Estimated by a model fitted to DFT

compound  theory  remark  W_sep [J m-2]
Rb2S (111) on top of BaSiO3 (001)  estimated r²SCAN+rVV10  -  0.46
ZrTe2 (0001) on top of YGa2 (0001)  estimated r²SCAN+rVV10  -  2.27
Fm-3m ThGe(100) on Pm-3m FeCo(110)  estimated r²SCAN+rVV10  -  3.15
CoB (001) on top of KAuO2 (011)  estimated r²SCAN+rVV10  this method failed a lab check: work of separation  1.28
Mn2Au (110) on top of ThRh3 (100)  estimated r²SCAN+rVV10  -  3.88
I-42m Cu2CdGeSe4(001) on Pm-3m KMgF3(100)  estimated r²SCAN+rVV10  -  0.38
Cc Cu2SnS3(010) on Fm-3m BaF2(110)  estimated r²SCAN+rVV10  -  0.56
Cmc21 MoP2(010) on R-3m CdCN2(11-20)  estimated r²SCAN+rVV10  this method failed a lab check: work of separation  0.64
NbTe2 (20-1) on top of AuZn (111)  estimated r²SCAN+rVV10  -  0.92
BaSrTi2O6 (100) [perovskite (110)] on top of SrSnO3 (001)  estimated r²SCAN+rVV10  -  2.89
I4/mcm Fe2B(101) on Pm-3m CoGa(111)  estimated r²SCAN+rVV10  -  3.98
Cr3C (001) on top of Pt (111)  estimated r²SCAN+rVV10  -  5.78